ML-r²SCAN predicts that BaY2Cu (P4/mmm) has a 13 component of the elastic stiffness tensor in Voigt notation of 19 GPa.